Estimates for ideal, clean interfaces

## IrO₂(100) with a bcc W(100) overlayer
surrogate r2SCAN+rVV10 results
work of separation: 5.4 J/m²

## PtGe(101) with a Fe(110) overlayer
surrogate r2SCAN+rVV10 results
work of separation: 3.52 J/m²

## AgMg(110) deposited on BN(0001) (layered boron nitride type)
surrogate r2SCAN+rVV10 results
remark: this method failed its lab check
work of separation: 0.3 J/m²

## CdO(100) with a Ba₃SiO₅(001) overlayer
surrogate r2SCAN+rVV10 results
work of separation: 0.7 J/m²

## Nb₄N₅(100) with a VTc(110) overlayer
surrogate r2SCAN+rVV10 results
work of separation: 3.29 J/m²

## Al(111) deposited on orthorhombic perovskite-type LaScO₃(001)
surrogate r2SCAN+rVV10 results
remark: this method failed a lab check: a work of adhesion's change between two substrates
work of separation: 1.28 J/m²

## Fe₃Si(110) with a Zr₅Si₃(10-10) overlayer
surrogate r2SCAN+rVV10 results
work of separation: 3.72 J/m²

## ThGe(100) with a CuAl(001) overlayer
surrogate r2SCAN+rVV10 results
work of separation: 2.13 J/m²